Surrogate-model predictions

Q: What does ML-HSE06 give for the 1NN complex of the Ge-on-Si substitution with the Fe interstitial in HfSiO4 (I41/amd)?
A: The Fermi-level-dependent binding energy at the valence band's top is -0.11 eV.

Q: What does ML-HSE06 give for a pair made of a C interstitial and a vanadium interstitial in 4H-SiC?
A: The association energy (Fermi energy at the valence band edge, positive means attraction) is -0.49 eV.

Task: estimate the estimated HSE06 result for a complex of zirconium at a zinc site and a manganese interstitial in wurtzite ZnO.
Answer: binding energy of the neutral pair 0.48 eV

Task: estimate the ML-estimated HSE06 result for the As_Hf-Li_Hf pair in monoclinic HfO2 (remark: shallow levels aren't counted).
Answer: (-2/-4) level measured from the valence band maximum 3.92 eV